Estimated by a model fitted to DFT

Compound  Functional  Remark  Separation work [J/m2]
defect chalcopyrite ZnAl2Te4(100) covered by L21 Co2MnAl(110)  ML-r2SCAN+rVV10  this method failed a lab check: work of separation  1.1
tetragonal Ta2B(001) covered by orthorhombic V3B4(001)  ML-r2SCAN+rVV10  -  6.2
rock-salt MgO(100) covered by orthorhombic Rb2P3(111)  ML-r2SCAN+rVV10  -  0.4
orthorhombic Ir2Si(010) covered by rutile RuO2(100)  ML-r2SCAN+rVV10  -  2.8